ML-DFT (r2SCAN) gives Ta6CrZn3 (P21/m) a formation energy per atom of 0.0 eV per atom.

ML-DFT (r2SCAN) predicts that La₂AuGa₅ (Cmcm) has a formation energy per atom of -0.7 eV per atom.

ML-DFT (r2SCAN) predicts that HfSbAs (R-3m) has a formation energy per atom of -0.6 eV per atom.

ML-r2SCAN+rVV10 predicts that MnCrFeSbSe₆ (P2₁/m) has a formation energy per atom of -0.5 eV per atom.